Estimates, from a fitted model

For each compound: ML-estimated volume per atom [Å³]; ML-estimated enthalpy of formation [eV/atom]
LaCoBi$_4$O$_9$: 15.14, -1.72
NbNaS$_3$: 21.1, -1.14
Ga$_2$Tl$_2$Sb$_2$O$_7$: 17.66, -1.57
Al$_6$Ca$_4$SeO$_{16}$: 14.75, -3.16
Mn$_5$LiP$_3$O$_{23}$: 13.53, -1.64
Y$_2$SiGeO$_{6.86}$S$_{0.14}$: 12.51, -3.26
SnTaAs: 19.22, -0.32
BaC$_6$O$_5$B$_2$H$_4$: 11.44, -1.11
B2In2Ge3: 18.12, 0.09
Cd2Fe2O5: 11.91, -1.53
Tm$_3$La$_4$Ge$_4$: 27.1, -0.85
Nb$_2$La$_4$Na$_2$Cs$_2$O$_{13}$: 16.66, -3.08
triclinic Cs$_3$PO$_3$ (P$\bar{1}$, #2): 24.9, -2.11
Sr$_3$Sb$_2$O$_2$Cl$_8$: 25.3, -2.19
CrBi$_2$Pb$_6$O$_{12}$: 17.78, -1.31
Cu$_3$GeS$_{10}$P$_2$: 20.9, -0.37
SnInCsS$_4$: 30.8, -0.90
Tb$_5$O$_{10}$S$_2$I$_3$: 18.34, -2.78
BaDy₂NiS₅: 22.1, -1.96
Ni$_{22}$Zr: 11.37, -0.09
ZrIrRbTe$_3$: 30.0, -0.88
Ti$_3$As$_2$O$_{11}$: 12.18, -2.48
ScTmO$_3$: 12.08, -3.94
Sm$_3$Zn$_{22}$Si$_6$Ni$_4$Os$_6$: 15.01, -0.37